Crystal, Space group, Functional, ε″(633 nm)
Ca3Zn2Ga9, Immm, ML-r2SCAN, 30
Ca4ScTaMn3Pd5, P4/mmm, ML-r2SCAN, 14
Cu3SeO, P63mc, ML-r2SCAN, 3
intermetallic Zn7Ga4Sc, P-3m1, ML-r2SCAN, 32
SrCuSi3, I4mm, ML-r2SCAN, 22
intermetallic Zr2Nb3Re8Pt3, P3m1, ML-r2SCAN, 34
Ge4BiSe2S, Imma, ML-r²SCAN+rVV10, 42
intermetallic Sr3Cu2Ag, P4/mmm, ML-r2SCAN, 9
intermetallic La6InBi, P4/mmm, ML-r2SCAN, 19
intermetallic Sr5In4Ti, P4/mmm, ML-r2SCAN, 12
lanthanum iridium bismuth antimonide (La2Ir4BiSb3), P-4m2, ML-r2SCAN, 16
CeP2Zn2, Fddd, ML-r2SCAN, 9
iridium ruthenium telluride (IrRu3Te8), C2/m, ML-r²SCAN+rVV10, 18
Ca2RuZnI, P-31m, ML-r2SCAN, 9
Hf3ScSb6P2Pd2Pt6, P-4m2, ML-r2SCAN, 17
intermetallic YRhAl3, Pm-3m, ML-r2SCAN, 19